1. SrAl2SiO3N2 [P212121]: ML-DFT-r2SCAN mean electron effective mass 0.42 electron masses
2. TlIn(TeO4)2 [C2/m]: ML-DFT-r2SCAN mean electron effective mass 0.59 electron masses